According to ML-r2SCAN with HSE06 band edges, a lithium-on-zinc substitution (Li_Zn) in Zn2Sr2O2SeS (space group P3m1, No. 156) (remark: further charges may be stable) has a (0/-1) thermodynamic transition level above the valence band edge of 0.43 eV.
At the ML-DFT-HSE06 level, a nitrogen-on-selenium substitution (N_Se) in CdCu2SiTe2Se2 (space group Fmm2, No. 42) (remark: further charges may be stable) shows a (0/-1) thermodynamic transition level above the valence band edge of 0.05 eV.
According to ML-DFT-HSE06, a zinc-on-scandium substitution (Zn_Sc) in ScAgCaS3 (space group P21/m, No. 11) (remark: further charges may be stable) has a (0/-1) thermodynamic transition level above the valence band edge of 0.00 eV.
According to ML-DFT-r2SCAN, Mg on Ga's site in Ga2O3 (space group C2/m) (remark: further charges may be stable) has a (0/-1) thermodynamic transition level above the valence band edge of 1.10 eV.
According to ML-DD-RSH-CAM, a lithium-on-mercury substitution (Li_Hg) in Cd2HgTe3 (space group Cmc21, No. 36) (remark: further charges may be stable) has a (0/-1) thermodynamic transition level above the valence band edge of 0.01 eV.
According to ML-DFT-HSE06, Br on S's site in MgGa2Se2S2 (space group R-3m) (remark: further charges may be stable) has a (0/-1) thermodynamic transition level above the valence band edge of 2.30 eV.
At the ML-DFT-HSE06 level, a tellurium-on-oxygen substitution (Te_O) in Ti2In2O7 (space group C2/m, No. 12) (remark: further charges may be stable) shows a (0/-1) thermodynamic transition level above the valence band edge of 4.12 eV.
At the ML-r2SCAN+rVV10 with HSE06 band edges level, Cr on Zr's site in ZrSe2 (space group P-3m1) (remark: further charges may be stable) shows a (0/-1) thermodynamic transition level above the valence band edge of 0.29 eV.
At the ML-r2SCAN+rVV10 with HSE06 band edges level, a barium-site vacancy (V_Ba) in Bi8Mn8Sr3Ba (space group P3m1, No. 156) (remark: further charges may be stable) shows a (0/-1) thermodynamic transition level above the valence band edge of 0.06 eV.
According to ML-r2SCAN with HSE06 band edges, Al on Si's site in Si (space group P63/mmc) (remark: further charges may be stable) has a (0/-1) thermodynamic transition level above the valence band edge of 0.03 eV.
At the ML-DFT-HSE06 level, a copper-on-zinc substitution (Cu_Zn) in Sn2ZnMgAs4 (space group I-4, No. 82) (remark: further charges may be stable) shows a (0/-1) thermodynamic transition level above the valence band edge of 0.14 eV.
According to ML-DFT-HSE06, an arsenic-on-sulfur substitution (As_S) in hafnium trisulfide (HfS3) (space group P21/m, No. 11) (remark: further charges may be stable) has a (0/-1) thermodynamic transition level above the valence band edge of 1.34 eV.
At the ML-DD-RSH-CAM level, a nitrogen-on-sulfur substitution (N_S) in lithium hexathiohypodiphosphate (Li4P2S6) (space group P-3m1, No. 164) (remark: further charges may be stable) shows a (0/-1) thermodynamic transition level above the valence band edge of 1.06 eV.
According to ML-DFT-HSE06, Dy on Ag's site in Cu3AgP8 (space group P21) (remark: further charges may be stable; 4f levels left out) has a (0/-1) thermodynamic transition level above the valence band edge of 1.37 eV.
At the ML-r2SCAN with HSE06 band edges level, a molybdenum-site vacancy (V_Mo) in strontium molybdate (SrMoO4) (space group I41/a, No. 88) (remark: further charges may be stable) shows a (0/-1) thermodynamic transition level above the valence band edge of 3.35 eV.
At the ML-r2SCAN with HSE06 band edges level, a fluorine-on-sulfur substitution (F_S) in CdMg2SeS2 (space group Cmc21, No. 36) (remark: further charges may be stable) shows a (0/-1) thermodynamic transition level above the valence band edge of 2.70 eV.
According to ML-r2SCAN with HSE06 band edges, an arsenic-on-oxygen substitution (As_O) in copper gallium oxide (CuGaO2) (space group R-3m, No. 166) (remark: further charges may be stable) has a (0/-1) thermodynamic transition level above the valence band edge of 1.20 eV.
At the ML-DD-RSH-CAM level, a native niobium interstitial (Nb_i) in scandium niobate (ScNbO4) (space group Cmcm, No. 63) (remark: further charges may be stable) shows a (0/-1) thermodynamic transition level above the valence band edge of 5.87 eV.
According to ML-DFT-HSE06, hydrogen at an interstitial site (H_i) in LuTlTe2 (space group R-3m, No. 166) (remark: further charges may be stable) has a (0/-1) thermodynamic transition level above the valence band edge of 0.03 eV.
At the ML-DD-RSH-CAM level, Si on Sb's site in SbI3 (space group R-3) (remark: further charges may be stable) shows a (0/-1) thermodynamic transition level above the valence band edge of 1.53 eV.
According to ML-r2SCAN+rVV10 with HSE06 band edges, Au vacancy in BaAu2TiSe4 (space group I222) (remark: further charges may be stable) has a (0/-1) thermodynamic transition level above the valence band edge of 0.02 eV.
At the ML-DD-RSH-CAM level, As on S's site in ScHS (space group P42mc) (remark: further charges may be stable) shows a (0/-1) thermodynamic transition level above the valence band edge of 0.67 eV.
According to ML-DFT-HSE06, a nitrogen-on-oxygen substitution (N_O) in AgRbO (space group I4/mmm, No. 139) (remark: further charges may be stable) has a (0/-1) thermodynamic transition level above the valence band edge of 2.36 eV.
According to ML-r2SCAN+rVV10 with HSE06 band edges, a fluorine-on-oxygen substitution (F_O) in nickel dioxide (NiO2) (space group P-3m1, No. 164) (remark: further charges may be stable) has a (0/-1) thermodynamic transition level above the valence band edge of 1.86 eV.
At the ML-r2SCAN+rVV10 with HSE06 band edges level, a strontium-on-rubidium substitution (Sr_Rb) in UPt3Rb2S6 (space group Fmmm, No. 69) (remark: further charges may be stable) shows a (0/-1) thermodynamic transition level above the valence band edge of 1.96 eV.
At the ML-DFT-HSE06 level, antisite bismuth on the oxygen sublattice (Bi_O) in BiLa3O3 (space group C2/m, No. 12) (remark: further charges may be stable) shows a (0/-1) thermodynamic transition level above the valence band edge of 0.00 eV.
At the ML-r2SCAN with HSE06 band edges level, a titanium-on-aluminum substitution (Ti_Al) in strontium aluminate (SrAl2O4) (space group P63, No. 173) (remark: further charges may be stable) shows a (0/-1) thermodynamic transition level above the valence band edge of 5.70 eV.
At the ML-DFT-HSE06 level, a calcium-on-scandium substitution (Ca_Sc) in scandium nitride (ScN) (space group Fm-3m, No. 225) (remark: further charges may be stable) shows a (0/-1) thermodynamic transition level above the valence band edge of 0.00 eV.
At the ML-r2SCAN+rVV10 with HSE06 band edges level, a francium-site vacancy (V_Fr) in C2H8NFrO6P2 (space group P-1, No. 2) (remark: further charges may be stable) shows a (0/-1) thermodynamic transition level above the valence band edge of 1.97 eV.
According to ML-DD-RSH-CAM, a selenium-site vacancy (V_Se) in Be6Ta2Sr4Si15Se9O36 (space group R3m, No. 160) (remark: further charges may be stable) has a (0/-1) thermodynamic transition level above the valence band edge of 4.56 eV.
At the ML-r2SCAN with HSE06 band edges level, an arsenic-on-selenium substitution (As_Se) in RuBiSe (space group P21/c, No. 14) (remark: further charges may be stable) shows a (0/-1) thermodynamic transition level above the valence band edge of 0.02 eV.
At the ML-DFT-HSE06 level, Ni on Zn's site in Zn2SnSiAs4 (space group I-4) (remark: further charges may be stable) shows a (0/-1) thermodynamic transition level above the valence band edge of 0.78 eV.